formula; case; theory; enthalpy of solution from the pure element [eV]
face-centered cubic niobium; dilute solid solution of calcium; ML-r²SCAN; 2.33